# Machine-learning estimates

Q: What does ML-r2SCAN meta-GGA give for tetragonal NbW4Sn3 (space group I4/mcm, No. 140)?
A: The bulk modulus B is 175 GPa.